These calculated values have been blurred a little, so none is exact

approximate HSE06 gives a single Ca atom replacing Hf paired with S substituting for O at nearest-neighbour distance in monoclinic HfO2 (P21/c) (remark: the host may rearrange around Ca_Hf–S_O(+6); Ca_Hf–S_O(+6) may not be converged; the host may rearrange around Ca_Hf(0); the host may rearrange around S_O(+6); S_O(+6) may not be converged) an energy gain upon Ca_Hf(0) + S_O(+6) → Ca_Hf–S_O(+6) of 1.69 eV.

approximate r2SCAN gives interstitially diffusing Sb [+3] in SiC (P63mc) (4H) an energy barrier for diffusion (excluding formation) (within the (0 0 1) plane) of 3.57 eV.